formula	space group	system	method	result
MnTlAl₄Se₈	R-3, no. 148	neutral Al vacancy (V_Al), Al-rich	ML-r²SCAN	ΔEf without atomic relaxation 4.47 eV
Sc₂ZnTe	Amm2, no. 38	-	ML-r²SCAN	ε″ (interband, 0.75 eV) 28.2
CaCu₂SnGeTe₄	Cm, no. 8	-	ML-r2SCAN+rVV10 and r2SCAN	maximum TSM electromechanical coupling k² 13.2 %
Ce₅Ru₂Zn	I4/mcm, no. 140	-	ML-r²SCAN	intensity reflection coefficient at 650 nm 62.0 %
CoPt₇Si₈	P-1, no. 2	-	ML-r²SCAN	zero-point energy (ZPE) 40.5 meV per atom
LaMnBiO5	Cmmm	-	ML-r2SCAN+U+rVV10	energy of the lowest non-ferromagnetic order relative to the ferromagnetic state -7 meV per magnetic atom
HfYFeSi₂	C2/m, no. 12	-	ML-r²SCAN	bulk modulus 119 GPa
La₆ZnSi₃Ni₁₁C	P6₃/mmc, no. 194	-	ML-r²SCAN	reflectivity at the dip 49.1 %